Values estimated by a neural network for materials that may not exist

Task: estimate the ML-r2SCAN+U and HSE06 result for Pu2Tl4TeO7 [C2/m].
Answer: static dielectric constant κ 26

Q: What does ML-DFT-r2SCAN give for SrPbMo2O8 [I-4m2]?
A: The static dielectric constant κ is 16.

Q: What does ML-r2SCAN and HSE06 give for Al2HfO5 [Cmcm]?
A: The static dielectric constant κ is 14.

Task: estimate the ML-r2SCAN+U and HSE06 result for AgFe(SeO4)2 [C2/m].
Answer: static dielectric constant κ 10

Q: What does ML-DFT-r2SCAN give for MgB2S4 [Cccm]?
A: The static dielectric constant κ is 9.

Task: estimate the ML-DFT-r2SCAN result for AuInS2 [R-3m].
Answer: static dielectric constant κ 10

Q: What does ML-DFT-r2SCAN give for lanthanum vanadate (LaVO4) [I4_1/amd]?
A: The static dielectric constant κ is 12.

Q: What does ML-r2SCAN and PBEsol+U give for CuSn(PO4)2 [P2_1/m]?
A: The static dielectric constant κ is 7.